Estimates from a network trained on simulations.

According to ML-RPBE, a (01-11) slab of niobium aluminum gold oxide (Nb4AlAuO4) [P3] has a RPBE adsorption energy of C of 1.63 eV.